# A fitted model's guesses for materials that may not exist (not first-principles results)

When the interface of In<sub>0.3125</sub>Ga<sub>0.6875</sub>P with Al<sub>0.375</sub>Ga<sub>0.625</sub>P, (001) orientation, at the in-plane lattice constant of GaAs<sub>0.75</sub>P<sub>0.25</sub> is calculated with ML-HSE06 + SOC (remark: this method failed a lab check), the conduction-band offset (Al<sub>0.375</sub>Ga<sub>0.625</sub>P minus In<sub>0.3125</sub>Ga<sub>0.6875</sub>P) is -0.33 eV.